Surrogate-model predictions

According to ML-estimated r2SCAN+rVV10, tetragonal MoO2(001) on a tetragonal Ti5Se4(110) substrate has a work of separation W_sep of 1.51 J/m^2.